{"compound": "amorphous hafnium silicon barium oxynitride (Hf0.76Si0.17Ba0.07O1.761N0.112)", "method": "ML-r2SCAN+rVV10", "remark": "a learned potential made the glass", "mean bond distance [Å]": 2.13}